compound	space group	functional	remark	result
Mg4V3PO14	Amm2	ML-HSE06	without LO-TO splitting	highest-frequency Γ mode without LO–TO splitting 1134 cm^-1
orthorhombic Sc3ONTe2	Pnma	ML-r²SCAN+rVV10	-	effective hole mass 0.41 m_e